Machine-learning estimates, not calculations

Task: estimate the surrogate hybrid DFT (HSE06) result for Al incorporated on the Ge sublattice next to Mn at an interstitial site in alpha-quartz germanium dioxide [No. 152].
Answer: binding energy Eb (isolated defects minus complex) for (Al_Ge-Mn_i)⁺¹ from Al_Ge⁻¹ + Mn_i⁺² 2.27 eV

Q: What does surrogate hybrid DFT (HSE06) give for K incorporated on the Sn sublattice next to S incorporated on the O sublattice in tetragonal rutile tin dioxide?
A: The binding energy Eb (isolated defects minus complex) for Fermi energy at the conduction band edge is 0.6 eV.

Task: estimate the ML-estimated hybrid DFT (HSE06) result for interstitial vanadium diffusion in aluminum arsenide (+2 charge state).
Answer: migration barrier 1.69 eV

Task: estimate the surrogate hybrid DFT (HSE06) result for Be incorporated on the Al sublattice next to Ta incorporated on the Al sublattice in θ-alumina [No. 12] (remark: shallow levels aren't counted).
Answer: trap level Et − Ev (0/−1) 5.53 eV

Q: What does estimated hybrid DFT (HSE06) give for Al on C's site next to Ge on Si's site in 4H-SiC [P63mc] (remark: shallow levels aren't counted)?
A: The trap level Et − Ev (+1/0) is 0.85 eV.

Q: What does estimated hybrid DFT (HSE06) give for Fe incorporated on the Si sublattice next to Cu at an interstitial site in alpha-quartz silica [No. 154]?
A: The binding energy Eb (isolated defects minus complex) for (Fe_Si-Cu_i)⁻² from Fe_Si⁻¹ + Cu_i⁻¹ is -0.22 eV.

Task: estimate the estimated DFT (r2SCAN) result for interstitial vanadium diffusion in monoclinic zirconia [No. 14] (+3 charge state).
Answer: migration barrier 2.35 eV

Task: estimate the surrogate hybrid DFT (HSE06) result for Au at a substitutional site next to N at an interstitial site in silicon.
Answer: binding energy Eb (isolated defects minus complex) for (Au_Si-N_i)⁺¹ from Au_Si⁰ + N_i⁺¹ 1.1 eV

Task: estimate the ML-predicted hybrid DFT (HSE06) result for Bi at a substitutional site next to Si at a substitutional site in diamond (carbon) (remark: shallow levels aren't counted).
Answer: trap level Et − Ev (0/−1) 3.56 eV

Q: What does ML-predicted hybrid DFT (HSE06) give for Al incorporated on the In sublattice next to Li incorporated on the In sublattice in indium phosphide (remark: shallow levels aren't counted)?
A: The trap level Et − Ev (−1/−2) is 0.45 eV.

Q: What does estimated DFT (r2SCAN) give for interstitial Ti diffusion in aluminum nitride (+1 charge state)?
A: The migration barrier is 2.18 eV.

Q: What does estimated hybrid DFT (HSE06) give for P on Zr's site next to W on Hf's site in HfZrO4 [Pc] (an ordered alloy) (remark: shallow levels aren't counted)?
A: The trap level Et − Ev (−1/−2) is 4.77 eV.